Machine-learning estimates, not calculations

Q: What does ML-r²SCAN+rVV10 give for Pmmn Ag3Sn(001)/P6_3/mmc AuSn(0001)?
A: The work of separation is 1.8 J/m².

Q: What does ML-r²SCAN+rVV10 give for Be(0001) on O-ended PtCoO2(01−11) (delafossite structure) (remark: this method has passed no lab check, and failed one on pairs that react)?
A: The work of separation is 3.4 J/m².

Q: What does ML-r²SCAN+rVV10 give for Ce(111) bonded to VN(110) (remark: this method has passed no lab check, and failed one on pairs that react)?
A: The work of separation is 3.8 J/m².

Q: What does ML-r²SCAN+rVV10 give for P6/mmm HfB2(0001)/P6/mmm LaZn5(0001)?
A: The work of separation is 4.4 J/m².

Q: What does ML-r²SCAN+rVV10 give for Im-3m Li(100)/P6/mmm ScB2(10-11)?
A: The work of separation is 1.9 J/m².

Q: What does ML-r²SCAN+rVV10 give for Fm-3m K2PtCl6(110) on Pbam Pb3O4(100)?
A: The work of separation is 0.3 J/m².

Task: estimate the ML-r²SCAN+rVV10 result for Fm-3m HfO2(111)/P6_3/m Ba4Ta2O9(0001).
Answer: work of separation 0.4 J/m²

Q: What does ML-r²SCAN+rVV10 give for I4/mcm W5Si3(100)/Pm-3m MgAg(110)?
A: The work of separation is 2.1 J/m².

Q: What does ML-r²SCAN+rVV10 give for P6_3/mcm Nb5N6(0001)/Fm-3m LaN(100) (remark: this method failed a lab check: work of separation)?
A: The work of separation is 1.9 J/m².

Q: What does ML-r²SCAN+rVV10 give for Pnnm PtGe2(010)/I4/mcm Hf2Si(101)?
A: The work of separation is 2.9 J/m².

Task: estimate the ML-r²SCAN+rVV10 result for Pm-3n Nb3Sn(100)/P6_3/mmc Ta3AlC2(0001).
Answer: work of separation 4.4 J/m²

Task: estimate the ML-r²SCAN+rVV10 result for Im-3m Na(110)/Pm-3m LaMg(110).
Answer: work of separation 0.8 J/m²